These calculated values have been blurred a little, so none is exact.

For the work of separation of rock-salt magnesium oxide (100) covered by hexagonal scandium monotelluride (10-11) (remark: this method failed a lab check: work of separation), approximate r²SCAN+rVV10 yields about 0.32 J/m².
[approximate DFT-HSE06] The binding energy (positive if they attract) (between neutral defects) for interstitial H next to interstitial H in zinc-blende SiGe (F-43m, an ordered alloy) is about 2.0 eV.
The entry for carbon substituted for arsenic or phosphorus at the interface between In0.5Al0.5As and the InP(001) substrate (1.43×10¹⁴ cm⁻²) records the approximate DFT-HSE06 segregation energy (from the interior of InP) as -0.33 eV.
The table lists the approximate DFT-r2SCAN upper bound on the migration barrier (in all three dimensions) for vanadium migration by the interstitial mechanism in ZrO2 (P21/c, monoclinic, charge +2, unpaired electrons: 3) as 2.7 eV.
Approximate DFT-r2SCAN activation energy of diffusion for diffusion of Ti-site vanadium via Ti vacancies in hexagonal Ti (P63/mmc, hcp) (remark: The search reached its limit of time before it had tried every likely hop, so a lower path is likelier than usual): 3.3 eV.
The segregation energy (from the interior of GaAs) that approximate DFT-r2SCAN assigns to boron substituted for aluminum or gallium at the interface between AlAs and the GaAs(001) substrate (1.56×10¹⁴ cm⁻²) is about -0.03 eV.
With the approximate DFT-r2SCAN functional, the energy relative to the main interface site (in place of Si, in the interior of Si0.75Ge0.25) for the Si/Si0.75Ge0.25(001) heterostructure with Pb replacing an interfacial Ge or Si atom (1.66×10¹⁴ cm⁻²) (remark: the alloy is an ordered stand-in) works out to 0.0 eV.
The table lists the approximate DFT-HSE06 binding energy (positive if they attract) (Ti_Mo(-1) + v_Mo(-1) → Ti_Mo–v_Mo(-2)) for a defect pair of Ti on the Mo site and a Mo-site vacancy in molybdenite (MoS2) (P63/mmc) as 0.4 eV.
Result for Sc replacing Al, Ga or In at the interface of In0.5Al0.5As grown on (001) In0.5Ga0.5As (1.44×10¹⁴ cm⁻²), approximate DFT-r2SCAN level, partition energy (inside In0.5Al0.5As less inside In0.5Ga0.5As): about 0.09 eV.
The approximate r²SCAN (VASP, relaxed) functional places the segregation energy from the bulk for an amorphous Ti0.50Si0.50 contact on Si (sample 24) with Se in place of the Si atom at site 12 in the film (adjacent to 5 Ti and 3 Si) at about -1.41 eV.
The value we adopt for the approximate DFT-r2SCAN upper bound on the migration barrier (within the (0 1 0) plane) of Mn migration by the interstitial mechanism in HfZrO4 (Pc, ordered ferroelectric, charge 0, unpaired electrons: 1) (remark: If the spin changes on the way, to 3 unpaired electrons, the barrier in r2SCAN could be as low as 1.76 eV; If the spin changes on the way, to 3 unpaired electrons, the barrier in HSE06 could be as low as 1.50 eV) is about 3.14 eV.
